Compound, Space group, System, Theory, Remark, Charge-state transition level (0/-1) referenced to the VBM [eV]
RuGe20Te2, P-3m1, Te vacancy, ML-HSE06 hybrid DFT, further charges may be stable, 0.22